Q: What does ML-r²SCAN with HSE06's shift give for a-P–Se (39 at.% P and 61 at.% Se) (remark: a learned potential made the glass; this method failed a lab check)?
A: The estimated Tauc bandgap E_g is 1.8 eV.

Task: estimate the ML-r²SCAN+rVV10 result for YSb(100) grown on HfIr3(110) (remark: this method failed a lab check).
Answer: work of separation per unit area 3.2 J m⁻²